# Neural-network predictions for possibly hypothetical materials (not first-principles results)

According to ML-r2SCAN meta-GGA, B$_4$La$_2$O$_9$ (P$\bar{3}$c1, trigonal) has an isochoric specific heat at 298 K of 0.486 J/(g K).
According to ML-r2SCAN meta-GGA, Al7Zn7Ga7Bi2WO34 (Imma) has an isochoric specific heat at 298 K of 0.457 J/(g K).